# Predictions of a model fitted to DFT for materials that may not exist (not calculations)

* orthorhombic Ti9Se2(010)/orthorhombic SrH2(100): ML-r2SCAN+rVV10 (remark: this method failed a lab check) ideal work of separation (W_sep) 1.36 J/m²
* NaCl-type ErAs(100)/cubic RbCl(100), lattice match 2: ML-r2SCAN+rVV10 (remark: this method failed a lab check) ideal work of separation (W_sep) 0.41 J/m²
* Fm-3m PbF2(110) on P63/mcm Ti5Si3(10-11): ML-r2SCAN+rVV10 (remark: this method failed a lab check) ideal work of separation (W_sep) 2.46 J/m²
* bcc Li(110)/orthorhombic BaCu2Se2(001): ML-r2SCAN+rVV10 (remark: this method failed a lab check) ideal work of separation (W_sep) 1.92 J/m²